ML estimates for materials that may not exist.

Zr4Tl2C3 [R-3m] was studied in ML-DFT (r2SCAN), where its bulk modulus K equals 133 GPa.
Within ML-r2SCAN+rVV10 with HSE06 band edges, BaO-terminated BaTiO3(001) covered by Pt(001) is found to have a φ_Bn of 1.92 eV.
Within ML-r2SCAN+rVV10, PbTiO3(100) (P4mm) covered by LiI(100) (Fm-3m) (remark: this method failed a lab check) is found to have an ideal work of separation (W_sep) of 0.74 J/m^2.
Within ML-r2SCAN+U, ScGaTeO6 [P-31c] (at 300 K) is found to have a phonon thermal conductivity of the isotopically pure crystal of 11.1 W/(m·K).
A (001)-oriented surface of niobyl phosphate (NbO(PO4)) [Pnma] was studied in ML-DFT (r2SCAN), where its surface formation energy equals 0.95 J/m^2.
a Cs2WSe2S2(120) slab [Pnma] (from the bulk band edges) was studied in ML-DFT (r2SCAN), where its ionization potential equals 5.08 eV.
Within ML-r2SCAN+rVV10, bilayer NbCo2Te2 (remark: this method failed a lab check) is found to have a work of adhesion (W_ad) of 0.379 J/m^2.
amorphous Ge19As14Te12S55 (at.%) was studied in ML-DFT (r2SCAN) (remark: a learned potential made the glass), where its static relative permittivity ε_r equals 8.3.
a Ta2NiAl3(01-18) slab [R-3m] was studied in ML-DFT (r2SCAN), where its surface formation energy equals 2.47 J/m^2.
Within ML-hybrid DFT (HSE06), the point defect S_N in gallium(III) nitride (GaN) [P63mc] (remark: further charges may be stable) is found to have a charge-state transition level (0/+) referenced to the VBM of 3.22 eV.
The interchange of one Co atom and one Ge atom in ScCoGe2 [Cmcm] (charge: 0) was studied in ML-DFT (r2SCAN), where its formation energy of a close antisite pair equals 1.11 eV.
Within ML-DFT (r2SCAN), Sr2ZnS2F2 [P-4m2] (remark: without LO-TO splitting) is found to have a highest Γ-point phonon frequency of 352 cm^-1.
Within ML-DFT (r2SCAN), a C11H16N2O4S(10-2) slab [P21] (from the bulk band edges) is found to have an ionization potential of 5.71 eV.
Within ML-hybrid DFT (HSE06), V2Fe3CoSi6O18 [P1] is found to have an optical dielectric constant of 3.15.
Sr5In8Cu2Ir2Rh [R3] was studied in ML-DFT (r2SCAN), where its ω_p equals 2.93 eV.
Within ML-r2SCAN+rVV10 with HSE06 band edges, Fm-3m Co(100) on R-3m Ba3Nb2O8(01-12) (remark: this method failed a lab check) is found to have a φ_Bn of 2.05 eV.
Within ML-r2SCAN+rVV10, Mg4SeTe3 [Pmn21] (remark: without LO-TO splitting) is found to have a highest Γ-point phonon frequency of 294 cm^-1.
Within an ML model of a learned potential, amorphous Ga16As36Te21Se27 (at.%) is found to have a density of 4.83 g cm⁻³.
Within ML-r2SCAN+rVV10, V3CoSb24Pd4 [C2/m] is found to have a bulk modulus K of 80 GPa.
Within ML-DFT (r2SCAN), Tc3C2 [P-6m2] is found to have an average linear thermal expansivity at T = 300 K of 5.0 10⁻⁶/K.
Within ML-DFT (r2SCAN), the point defect V_Y^{0} in YTiN2 [I41/amd] (Y-rich) is found to have an E_f of 3.11 eV.
diboron triselenide (B2Se3) [Cc] was studied in ML-r2SCAN, without spin-orbit coupling, over all directions, where its electron band mass equals 0.50 m₀.
Within ML-hybrid DFT (HSE06), a SrBi2O4(20-1) slab [C2/m] (from the bulk band edges) is found to have an ionization potential of 5.50 eV.
HfMnCu4 [F-43m] was studied in ML-hybrid DFT (HSE06), where its estimated VBM–CBM gap equals 0.00 eV.